Learned estimates of DFT results for materials that may not exist.

a Co7Ga7AlSc(001) slab [P2/m, no. 10] was studied in ML-r2SCAN meta-GGA, where its surface energy equals 1.49 J/m². Within ML-HSE06 hybrid DFT, Zn2MnSc3 [P4/mmm, no. 123] is found to have an estimated band gap of 0.00 eV. Within ML-r2SCAN meta-GGA, a-SiYScAlOx (Si:Y:Sc:Al = 51:35:8:6) (remark: a learned potential made the glass) is found to have an estimated gap with tail states of 4.62 eV. Co(0001)/1L α-In2Se3 (tetrahedral In down) was studied in ML-r2SCAN+rVV10 with HSE06 band edges (remark: this method failed a lab check), where its electron barrier equals 0.14 eV. ordered Mg0.5Zn0.5Se [Pmc2_1, no. 26] was studied in ML-HSE06 hybrid DFT, where its electronic permittivity equals 4.99. AlGaSb2Mo2 [I4mm] was studied in ML-r2SCAN meta-GGA, where its plasma frequency equals 1.58 eV. ordered MoTe0.5Se1.5 [Cmce, no. 64] was studied in ML-r2SCAN meta-GGA (remark: without LO-TO splitting), where its highest zone-center phonon equals 350 cm⁻¹. amorphous silicon gallium oxide (Ga/(Si+Ga) = 0.13) was studied in ML-r2SCAN+rVV10 (remark: a learned potential made the glass), where its Young's modulus equals 65 GPa.